# Approximate values from a learned model for possibly hypothetical materials (not calculations)

When migration of the U vacancy in La4HfU2Mo6S18 (#4) (ion charge: 3, path: the easiest) is calculated with ML-HSE06 on a learned potential's paths, the activation barrier for hopping is 2.07 eV.

We ran ML-HSE06 on Na3Ag2I3Br2 (I4/mmm) and found that its estimated band-gap energy is 2.84 eV.

We ran ML-r²SCAN on scandium chromium boride (Sc2CrB6) (#55) and found that its E_form is -0.78 eV per atom.

We ran ML-r2SCAN with HSE06's shift on amorphous Ni80Ta20 oxide (remark: a learned potential made the glass; this method failed a lab check) and found that its estimated E_Tauc is 4.31 eV.

We ran ML-r2SCAN+U on strontium copper fluoride (Sr2CuF7) (#14) and found that its estimated band-gap energy is 1.74 eV.

When the β-In0.25Ga1.75O3–β-In0.5Ga1.5O3 heterointerface on a (010) β-Ga2O3 substrate is calculated with an ML model of a dielectric-dependent hybrid + SOC (remark: this method failed a lab check), the valence band offset Ev(β-In0.25Ga1.75O3) − Ev(β-In0.5Ga1.5O3) is -0.07 eV.

We ran ML-GW (G0W0 from r2SCAN) on magnesium aluminum phosphide (Mg9Al2P8) (#9) and found that its estimated band-gap energy is 2.49 eV.

We ran ML-r²SCAN on titanium nitride (Ti5N4) (#87) and found that its E_form is -1.78 eV per atom.

We ran an ML model of the study of adsorption in HSE06+D4 (starting from r2SCAN's structures) on a (100)-oriented surface of RhPd5Sn2 intermetallic (#55) and found that its energy change on sulfur adsorption using the HSE06 hybrid functional with Grimme's D4 dispersion is -1.79 eV.

When Mo substituting for As in luzonite (Cu3AsS4) is calculated with ML-r2SCAN with HSE06 band edges (remark: further charges may be stable), the (−/0) defect level above the top of the valence band is 0.74 eV.

When the (001) surface of Sr4UN4 (C2/m) is calculated with ML-r²SCAN, the surface energy per unit area is 0.47 J m-2.

We ran an ML model of a dielectric-dependent hybrid + SOC on the SrZrO3–NaTa0.5Sb0.5O3 heterointerface on a (001) NaSbO3 substrate (remark: this method failed a lab check) and found that its conduction band offset Ec(NaTa0.5Sb0.5O3) − Ec(SrZrO3) is -0.68 eV.

When TiGa3 on Si(110), with segregated Se is calculated with ML-r2SCAN with HSE06 band edges (remark: this method failed a lab check), the n-type SBH is 0.31 eV.

We ran ML-r2SCAN+rVV10 with HSE06 band edges on hexagonal Ti2AlN(0001) on tetragonal CuGaSe2(110) (remark: this method failed a lab check) and found that its n-type SBH is 0.08 eV.

We ran ML-r²SCAN on a neutral missing Y atom in lanthanum yttrium carbide (LaY2C2) (#127) (Y-rich) and found that its ΔEf is 3.10 eV.

When Cl substituting for O in yttrium scandium oxide (Y3ScO6) (#36) (in the growth that favours it most) is calculated with ML-r2SCAN with HSE06 band edges (remark: further charges may be stable), the defect formation energy at mid-gap is 0.16 eV.

When TbAg2Ga (Fm-3m) is calculated with ML-r²SCAN, the E_form is -0.36 eV per atom.

When LuPSe(301) (#62) is calculated with ML-vdW-DF-cx, the work function φ is 4.55 eV.

When the (112) surface of CaGa2SiO6 (Cmm2) (from the bulk band edges) is calculated with ML-HSE06, the VBM depth below vacuum is 8.32 eV.

When Na2SrGeO4 (P3m1) is calculated with ML-r2SCAN+rVV10, the hole eff. mass is 5.4 m_e.

When LiIn3Pb2Br8 (P63mc) is calculated with ML-r²SCAN, the total (electronic + ionic) dielectric constant is 23.9.

When the trigonal MgCl2(0001)/cubic Si(100) interface, lattice match 2 is calculated with ML-r2SCAN+rVV10 with HSE06 band edges, the valence band offset Ev(MgCl2) − Ev(Si) is -3.93 eV.

We ran ML-r²SCAN on ordered SbGa2.5Al0.5 (#2) and found that its estimated band-gap energy is 0.00 eV.

When Mg-Ca-Ge-O glass (cation ratio Mg:Ca:Ge = 65:19:16) is calculated with ML-r2SCAN+rVV10 (remark: a learned potential made the glass), the formation energy is -2.73 eV per atom.